Rough figures, taken from calculations and perturbed at random.

We consider Mg migration by the vacancy mechanism in Ni (Fm-3m, fcc, on Ni's site, paired with a vacancy of Ni), for which the approximate r2SCAN meta-GGA highest saddle-point energy for solute jumps is 0.62 eV.
Approximate r²SCAN (VASP, relaxed) ΔE_seg (bulk reference) for B in a void of the film (site 1, with no as neighbours) at a contact of amorphous Ti0.33Si0.67 on Si, sample 2: -0.4 eV.
At the approximate HSE06 hybrid DFT level, the binding energy E_b for neutral pair from neutral constituents (positive means attraction) for an aluminum–nitrogen defect pair (Al_C–N_C) in cubic diamond (carbon) is about 5.2 eV.
Note on a carbon–vacancy defect pair (C_S–Va_S) in tungstenite (tungsten disulfide) (P6_3/mmc): binding energy E_b for neutral pair from neutral constituents (positive means attraction) with approximate HSE06 hybrid DFT is 1.09 eV.
Q: What is the approximate HSE06 hybrid DFT binding energy E_b for Fermi level at the conduction band minimum (positive means attraction) for a fluorine–sulfur defect pair (F_O–S_O) in m-hafnium oxide (remark: a level of F_O–S_O may be missing)? A: about 0.9 eV.
Note that the approximate r2SCAN meta-GGA vacancy formation energy for diffusion of the Ga_Ag-Va_Ag complex in fcc silver is 0.99 eV.
The binding energy E_b for Fermi level in the middle of the gap (positive means attraction) that approximate HSE06 hybrid DFT assigns to a hafnium–magnesium defect pair (Hf_Si–Mg_Si) in β-silicon nitride (P6_3/m) is about -0.17 eV.
Approximate r²SCAN (VASP, relaxed) electron injection barrier shift for S for Ge in plane 1 (site 3, with 1 Ti and 3 Ge as neighbours) at a contact of amorphous Ti0.50Ge0.50 on Ge, sample 3: about -0.44 eV.
